Estimated by a model fitted to DFT

ML-HSE06 run on zinc-blende GaSb, Li at an interstitial site next to the O-on-Sb substitution finished: Fermi-level-dependent binding energy at the valence band's top = 0.04 eV